# Learned estimates of DFT results for known or invented materials (not calculations)

When the (001) surface of BaCo4Al2Si2 in P4/mmm is calculated with ML-r2SCAN, the electron work function is 1.60 eV.